None of the values below was calculated or measured; each is a machine-learned estimate of what the named method would yield. Some random noise has been added.

Entry for the C-Ti pair (C_i–Ti_i) in cubic scandia (Ia-3): ML-hybrid DFT (HSE06) binding energy of the complex (neutral pair from neutral constituents, positive if bound) = 4.0 eV.
ML-hybrid DFT (HSE06) | the Ni_i defect added to the vacancy-centred Sn3V cluster in elemental silicon (remark: all defects neutral) | binding energy of the added interstitial | about 1.8 eV
If ML-DFT (r2SCAN) is used for a single Sc interstitial placed at the Pt-on-Ge(111) interface (remark: an idealized interface), the resulting bulk-to-interface transfer energy (dopant energy at the best interface site minus that in the semiconductor) is about -3.1 eV.
Our ML-DFT (r2SCAN) estimate of the interface segregation energy (lowest-energy interface site minus semiconductor bulk site) for an interface between Cd and SiGe(110) containing one Nb atom in an interstitial position (remark: an idealized interface) is -1.1 eV.
The interfacial work of separation that ML-DFT (r2SCAN) assigns to Ir(111) on Pd<sub>2</sub>Si(11-21) (Fe2P structure) with 9.4 S atoms per square nanometre between them (remark: not checked against measurements) is 0.8 J m⁻².
